Estimates for ideal, clean interfaces

MnBi (101̄0) on a rock-salt NbN (100) substrate by estimated r²SCAN+rVV10 => work per unit area to separate the interface into two free surfaces 0.84 J/m²
Ta₃S₂ (010) on a SrGeO₃ (111̄) substrate by estimated r²SCAN+rVV10 (remark: this method failed a lab check: work of separation) => work per unit area to separate the interface into two free surfaces 0.47 J/m²
P6/mmm NbB2(0001) on I41md NbAs(101) by estimated r²SCAN+rVV10 => work per unit area to separate the interface into two free surfaces 4.25 J/m²
Re (0001) deposited on MnP-type NiGe (011) by estimated r²SCAN+rVV10 (remark: this method has passed no lab check, and failed one on pairs that react) => reversible work per unit area to separate the interface into two free surfaces 2.94 J/m²
Nb₅Si₃ (101) on a Ba₂MgWO₆ (111) substrate by estimated r²SCAN+rVV10 (remark: this method failed a lab check: work of separation) => work per unit area to separate the interface into two free surfaces 2.17 J/m²
HfH₂ (101) on a KNO₃ (112̄0) substrate by estimated r²SCAN+rVV10 (remark: this method failed a lab check: work of separation) => work per unit area to separate the interface into two free surfaces 0.77 J/m²
Ta₂O₅ (100) on a Ge₂As₂Te₅ (0001) substrate by estimated r²SCAN+rVV10 => work per unit area to separate the interface into two free surfaces 0.34 J/m²
LaBi (100) on a MgF₂ (100) substrate by estimated r²SCAN+rVV10 (remark: this method failed a lab check: work of separation) => work per unit area to separate the interface into two free surfaces 0.69 J/m²